Estimates for ideal, clean interfaces

Pnnm CrB4(100) covered by Pm-3m ScAl3(110)
functional: ML-predicted r²SCAN+rVV10
work of separation: 4.26 J/m²

Fm-3m HfC(100) covered by Pm-3m ScPt(110)
functional: ML-predicted r²SCAN+rVV10
work of separation: 2.37 J/m²

Pbcn V2C(110) covered by Cmcm ZrSi2(001)
functional: ML-predicted r²SCAN+rVV10
work of separation: 4.21 J/m²

R-3m Ba3V2O8(01-12) covered by Fm-3m Co2MnSi(110)
functional: ML-predicted r²SCAN+rVV10
remark: this method failed a lab check: work of separation
work of separation: 0.76 J/m²